# Approximate values from a learned model for real and hypothetical materials (not first-principles results)

ML-r²SCAN with HSE06 band edges predicts that YIr on β-Ga2O3(100) (remark: this method failed a lab check) has an n-type barrier height of 0.10 eV. ML-r²SCAN with HSE06's shift gives amorphous tantalum hafnium zirconium oxide (Ta0.46Hf0.34Zr0.2O2.23) (remark: a learned potential made the glass; this method failed a lab check) a predicted Tauc band gap of 4.83 eV.